ML-r2SCAN predicts that Ba3Al2Ni7Pt3S3 (R3m, #160) has a ΔEf with SOC of -0.73 eV per atom.

ML-r2SCAN gives Ba4NiPt (P4/mmm, #123) a ΔEf with SOC of -0.27 eV per atom.